Estimated by a model fitted to DFT

Compound  Space group  Case  Method  Remark  Result
wurtzite GaN  -  interstitial F next to interstitial N  ML-HSE06  shallow levels aren't counted  +2/+1 thermodynamic level (from VBM) 0.94 eV
monoclinic HfO2  -  O on Hf's site next to interstitial Cr  ML-estimated HSE06  -  energy lowering upon pairing, O_Hf(-1) + Cr_i(+1) → O_Hf–Cr_i(0) 3.04 eV
Al2O3  R-3c  W interstitial, q = +1, corundum  ML-r2SCAN  -  diffusion barrier 2.85 eV
wurtzite AlN  -  Sn on the Al sublattice as a nearest neighbour of the Cr_i defect  estimated HSE06  shallow levels aren't counted  E_C − ε(0/-1) 1.12 eV
4H-SiC  -  vacancy-mediated Hf_Si (V_Si partner) carrying total charge +1  surrogate r2SCAN  -  rate-limiting migration barrier 4.57 eV
low quartz (SiO2)  -  Te in place of one O atom beside substitutional B on the Si sublattice  surrogate HSE06  -  binding energy (positive if they attract) (Fermi level at mid-gap) 1.08 eV
rutile TiO2  -  nearest-neighbour configuration of one Si atom in place of a host Ti atom and a single N interstitial  ML-predicted HSE06  -  binding energy, neutral complex from neutral partners 0.33 eV
InGaZnO4  P2/m  nitrogen replacing an oxygen atom beside lutetium on the indium site, an ordered alloy  ML-HSE06  -  binding energy when E_F lies at the conduction band's bottom -0.16 eV